Surrogate-model predictions for real and hypothetical materials:

We ran ML-r2SCAN with HSE06 band edges on Al on Be's site in BeSe (space group F-43m) (in the growth that favours it most) (remark: further charges may be stable) and found that its E_form at the VBM (q = 0) is 2.02 eV. When N at the O position in Sr4MgO5 (space group I4/m, #87) (in the growth that favours it most) is calculated with ML-r2SCAN with HSE06 band edges (remark: further charges may be stable), the E_form at the VBM (q = 0) is 1.14 eV. We ran ML-r2SCAN+rVV10 with HSE06 band edges on Al at the Zn position in ordered Mg0.5Hg0.25Zn0.25Se (space group I-42m, #121) (in the growth that favours it most) (remark: further charges may be stable) and found that its E_form at the VBM (q = 0) is 0.78 eV. We ran ML-r2SCAN+rVV10 with HSE06 band edges on N at the Se position in gallium(II) selenide (GaSe) (space group P-6m2, #187) (in the growth that favours it most) (remark: further charges may be stable) and found that its E_form at the VBM (q = 0) is 2.21 eV. When Dy at the Sc position in ScPSe3S (space group P-1, #2) (in the growth that favours it most) is calculated with ML-r2SCAN+rVV10 with HSE06 band edges (remark: further charges may be stable), the E_form at the VBM (q = 0) is 0.30 eV. We ran ML-r2SCAN with HSE06 band edges on Yb at the Mg position in Sr3Mg2Cu2As4 (space group P-3m1, #164) (in the growth that favours it most) (remark: further charges may be stable) and found that its E_form at the VBM (q = 0) is 0.58 eV. We ran ML-r2SCAN with HSE06 band edges on an O self-interstitial in ordered Zr0.75Ti0.25O2 (space group P-1, #2) (in the growth that favours it most) (remark: further charges may be stable) and found that its E_form at the VBM (q = 0) is 2.73 eV. When Si at the Al position in θ-aluminum trifluoride (in the growth that favours it most) is calculated with ML-r2SCAN with HSE06 band edges (remark: further charges may be stable), the E_form at the VBM (q = 0) is 2.85 eV.